Machine-learning estimates.

We ran ML-r2SCAN on Ba2ErB2O6Cl in No. 11 and found that its mean longitudinal polar phonon is 42 meV.
We ran ML-r2SCAN+rVV10 and r2SCAN on AgDySe2 in No. 19 and found that its mean longitudinal polar phonon is 23 meV.
When Sc4N3H3 in No. 12 is calculated with ML-r2SCAN, the mean longitudinal polar phonon is 86 meV.
We ran ML-r2SCAN on CdNa2F4 in No. 62 and found that its mean longitudinal polar phonon is 44 meV.
When Mg24Na2Ra3N24 in No. 11 is calculated with ML-r2SCAN, the mean longitudinal polar phonon is 50 meV.
When Ge2Te3S in No. 8 is calculated with ML-r2SCAN+rVV10 and r2SCAN, the mean longitudinal polar phonon is 27 meV.
When NaMgP in P4/nmm is calculated with ML-r2SCAN, the mean longitudinal polar phonon is 30 meV.
We ran ML-r2SCAN+rVV10 and r2SCAN on Sr5Ta6O20 in Cm and found that its mean longitudinal polar phonon is 69 meV.
When GdLi3FrAs3O11 in No. 2 is calculated with ML-r2SCAN, the mean longitudinal polar phonon is 46 meV.
We ran ML-r2SCAN on Cu3La3Sb4 in No. 220 and found that its mean longitudinal polar phonon is 17 meV.
We ran ML-r2SCAN+rVV10 and r2SCAN on BeCl2 in Ibam and found that its mean longitudinal polar phonon is 74 meV.
When Ta3LaO9 in No. 17 is calculated with ML-r2SCAN, the mean longitudinal polar phonon is 74 meV.
When SnMn2O4 in No. 88 is calculated with ML-r2SCAN, the mean longitudinal polar phonon is 61 meV.
When V3GaO9 in No. 15 is calculated with ML-r2SCAN, the mean longitudinal polar phonon is 77 meV.
When SnSeO4 in No. 57 is calculated with ML-r2SCAN, the mean longitudinal polar phonon is 55 meV.
We ran ML-r2SCAN on SrMgGe in Pnma and found that its mean longitudinal polar phonon is 22 meV.
When ZnCdOS in No. 186 is calculated with ML-r2SCAN, the mean longitudinal polar phonon is 47 meV.
We ran ML-r2SCAN+rVV10 and r2SCAN on C12H12Br2CdN2O2 in P-1 and found that its mean longitudinal polar phonon is 25 meV.
We ran ML-r2SCAN on RbNbF6 in R-3 and found that its mean longitudinal polar phonon is 34 meV.
When B2AlSb3 in I-4m2 is calculated with ML-r2SCAN+rVV10 and r2SCAN, the mean longitudinal polar phonon is 51 meV.
We ran ML-r2SCAN+rVV10 and r2SCAN on PbSrO2 in No. 14 and found that its mean longitudinal polar phonon is 48 meV.
We ran ML-r2SCAN+rVV10 and r2SCAN on Ta3Nb2N4Cl5F10 in Immm and found that its mean longitudinal polar phonon is 48 meV.
When LiTbBaTe3 in No. 63 is calculated with ML-r2SCAN+rVV10 and r2SCAN, the mean longitudinal polar phonon is 18 meV.
When W2Na2O7 in No. 2 is calculated with ML-r2SCAN+rVV10 and r2SCAN, the mean longitudinal polar phonon is 60 meV.
When Nb9As3IrRh3O36 in No. 1 is calculated with ML-r2SCAN, the mean longitudinal polar phonon is 70 meV.
When PtF4 in No. 14 is calculated with ML-r2SCAN, the mean longitudinal polar phonon is 56 meV.
When Rb3MnO5 in P3121 is calculated with ML-r2SCAN, the mean longitudinal polar phonon is 24 meV.
We ran ML-r2SCAN on K10Co4O9 in P1 and found that its mean longitudinal polar phonon is 33 meV.
When Sr15Ti16SnO48 in I4mm is calculated with ML-r2SCAN, the mean longitudinal polar phonon is 72 meV.
We ran ML-r2SCAN+rVV10 and r2SCAN on GaLuSe3 in No. 132 and found that its mean longitudinal polar phonon is 25 meV.
When ScSr3P3 in No. 116 is calculated with ML-r2SCAN+rVV10 and r2SCAN, the mean longitudinal polar phonon is 31 meV.
When LiBGeO4 in Pnma is calculated with ML-r2SCAN, the mean longitudinal polar phonon is 85 meV.